Estimated by a model fitted to DFT

C2/m Ni3Sn4(20-1) on F-43m AlAs(111)B | ML-r²SCAN+rVV10 (remark: this method failed a lab check: work of separation) | work of separation per unit area 1.6 J m-2
Mo5Si3(110) [I4/mcm] with an Ag(110) [Fm-3m] overlayer | ML-r²SCAN+rVV10 | work of separation per unit area 2.5 J m-2
Pt3Si(11-1) [C2/m] with a Sn(100) [I41/amd] overlayer | ML-r²SCAN+rVV10 | work of separation per unit area 2.4 J m-2
TiB2(10-11) [P6/mmm] with a Mo3B2(110) [P4/mbm] overlayer | ML-r²SCAN+rVV10 | work of separation per unit area 5.9 J m-2
CuInS2(101) [I-42d] with a GaAs(110) [F-43m] overlayer | ML-r²SCAN+rVV10 | work of separation per unit area 0.8 J m-2
P-6m2 ZrTe(10-11) on R-3m Bi(0001) | ML-r²SCAN+rVV10 | work of separation per unit area 1.1 J m-2
ThRh3(100) [Pm-3m] with a Pd3Sn(110) [Pm-3m] overlayer | ML-r²SCAN+rVV10 | work of separation per unit area 3.8 J m-2
Pd7Se4(010) [P21212] with a MoSi2(101) [I4/mmm] overlayer | ML-r²SCAN+rVV10 | work of separation per unit area 2.8 J m-2
MoO3(100) [Pnma] with a CaMg2Bi2(0001) [P-3m1] overlayer | ML-r²SCAN+rVV10 | work of separation per unit area 1.2 J m-2
Cu2ZnGeSe4(101) [I-42m] with a TlI(111) [Cmcm] overlayer | ML-r²SCAN+rVV10 | work of separation per unit area 0.4 J m-2
InF3(0001) [R-3c] with a Ba3Nb2O8(0001) [R-3m] overlayer | ML-r²SCAN+rVV10 | work of separation per unit area 0.6 J m-2
Zn2PN3(100) [Cmc21] with a ScAl3N4(010) [Cm] [wurtzite (11-20)] overlayer | ML-r²SCAN+rVV10 | work of separation per unit area 3.7 J m-2
YSF(10-10) [P63/mmc] with an YSi2(10-10) [P6/mmm] overlayer | ML-r²SCAN+rVV10 (remark: this method failed a lab check: work of separation) | work of separation per unit area 0.4 J m-2
RbCl(100) [Fm-3m] with a Sr2Nb5O9(001) [P4/mmm] overlayer | ML-r²SCAN+rVV10 (remark: this method failed a lab check: work of separation) | work of separation per unit area 0.5 J m-2
TaRuSb(110) [F-43m] with a Ni(110) [Fm-3m] overlayer | ML-r²SCAN+rVV10 (remark: this method failed a lab check: work of separation) | work of separation per unit area 4.1 J m-2
Pb2ZrTiO6(110) [I4mm] [perovskite (100)] with an InP(100) [F-43m] overlayer | ML-r²SCAN+rVV10 | work of separation per unit area 1.2 J m-2